Machine-learning estimates, not calculations

Calculations on cubic YMg (100) on top of cubic TiW (110) [bcc (110)] with ML-estimated r2SCAN+rVV10 yield a work per unit area to separate the interface into two free surfaces of 2.7 J/m².
With ML-estimated r2SCAN+rVV10, we obtain for B2 TbMg (111) on top of TiO2 (101) (P4_2/mnm) (remark: this method failed a lab check: work of separation) a work per unit area to separate the interface into two free surfaces of 3.02 J/m².
With ML-estimated r2SCAN+rVV10, we obtain for rhombohedral LaCuO3 (11-20) on top of cubic CuBr (110) (remark: this method failed a lab check: work of separation) a work per unit area to separate the interface into two free surfaces of 0.94 J/m².
With ML-estimated r2SCAN+rVV10, we obtain for rhombohedral Th3N4 (0001) on top of triclinic CaGe2O5 (100) a work per unit area to separate the interface into two free surfaces of 1.3 J/m².
Calculations on tetragonal ZnSnP2 (110) on top of tetragonal AlGaAs2 (100) [zincblende (110)] with ML-estimated r2SCAN+rVV10 yield a work per unit area to separate the interface into two free surfaces of 1.98 J/m².
Calculations on monoclinic Ta2Te3 (20-1) on top of cubic KBr (100) with ML-estimated r2SCAN+rVV10 (remark: this method failed a lab check: work of separation) yield a work per unit area to separate the interface into two free surfaces of 0.22 J/m².
With ML-estimated r2SCAN+rVV10, we obtain for hexagonal NbAu2 (11-20) on top of antifluorite Na2O (110) (remark: this method failed a lab check: work of separation) a work per unit area to separate the interface into two free surfaces of 1.8 J/m².
Calculations on fcc Au (111) on top of orthorhombic TlF (100) with ML-estimated r2SCAN+rVV10 (remark: this method failed a lab check: work of separation) yield a work per unit area to separate the interface into two free surfaces of 0.6 J/m².
Calculations on tetragonal Zr2Si (101) on top of tetragonal Ta2Se (001) with ML-estimated r2SCAN+rVV10 yield a work per unit area to separate the interface into two free surfaces of 1.3 J/m².
With ML-estimated r2SCAN+rVV10, we obtain for F-43m TiPtGe(110) on Fm-3m GeTe(110) a work per unit area to separate the interface into two free surfaces of 1.94 J/m².
Calculations on α-Ti2Se (110) on top of trigonal HfTe2 (0001) with ML-estimated r2SCAN+rVV10 yield a work per unit area to separate the interface into two free surfaces of 1.5 J/m².
Calculations on P-6m2 NbN(10-10) on Pm-3m SrMg(100) with ML-estimated r2SCAN+rVV10 yield a work per unit area to separate the interface into two free surfaces of 2.12 J/m².